These calculated values have been blurred a little, so none is exact

According to approximate HSE, a N–S defect pair (N_{i}–S_{Si}) in Si-I (remark: at or just beyond a band edge in HSE06) has an acceptor ionization energy (0/−) of 1.6 eV.

At the approximate HSE level, F on O's site next to Ti on Al's site in alpha-Al2O3 [R-3c] shows an association energy (neutral pair from neutral constituents, positive if bound) of 2.85 eV.

At the approximate HSE level, a vacancy–B defect pair (V_{Mg}–B_{Mg}) in B1 MgO shows an association energy ((B_{Mg}–V_{Mg})′ from B_{Mg}• + V_{Mg}′′, positive if bound) of 2.06 eV.

At the approximate HSE level, a Sc–Fe defect pair (Sc_{Ga}–Fe_{Ga}) in alpha-GaN shows an association energy ((Fe_{Ga}–Sc_{Ga})′ from Fe_{Ga}′ + Sc_{Ga}×, positive if bound) of -0.23 eV.

According to approximate HSE, a Sn–Sn defect pair (Sn_{Zn}–Sn_{Zn}) in wurtzite ZnO [P63mc] (remark: Sn_Zn–Sn_Zn(+4) may not be converged) has an association energy ((Sn_{Zn}–Sn_{Zn})•••• from Sn_{Zn}•• + Sn_{Zn}••, positive if bound) of -1.5 eV.

According to approximate HSE, a vacancy–Zn defect pair (V_{O}–Zn_{Ga}) in monoclinic indium gallium zinc oxide InGaZnO4 [P2/m] (compositionally ordered alloy) has an association energy ((Zn_{Ga}–V_{O})′ from Zn_{Ga}′ + V_{O}×, positive if bound) of 0.19 eV.

According to approximate HSE, B on Si's site next to Mg on Si's site in β-Si3N4 [P63/m] has an association energy (Fermi level at the conduction band minimum, positive if bound) of -1.13 eV.

At the approximate HSE level, Si on Ga's site next to Sn on Ga's site in beta-Ga2O3 [C2/m] shows an association energy ((Si_{Ga}–Sn_{Ga})•• from Si_{Ga}• + Sn_{Ga}•, positive if bound) of -0.65 eV.

According to approximate HSE, a vacancy–P defect pair (V_{Si}–P_{Si}) in zinc blende Si0.5Ge0.5 (compositionally ordered alloy) (remark: P_Si–v_Si(-1) can rearrange into a lower defect; P_Si–v_Si(-2) can rearrange into a lower defect; P_Si–v_Si can rearrange into a lower defect) has a (−/2−) CTL above the VBM of 0.8 eV.

At the approximate HSE level, Be on Ga's site next to Ga on As's site in zinc-blende GaAs [F-43m] (remark: at or just beyond a band edge in HSE06) shows a (2−/3−) CTL above the VBM of 1.39 eV.

According to approximate HSE, an Y–Cl defect pair (Y_{Zr}–Cl_{O}) in m-ZrO2 has an acceptor ionization energy (0/−) of 5.04 eV.

According to approximate HSE, a N–Al defect pair (N_{O}–Al_{Hf}) in ferroelectric orthorhombic HfO2 has an association energy ((Al_{Hf}–N_{O})′′ from Al_{Hf}′ + N_{O}′, positive if bound) of -0.18 eV.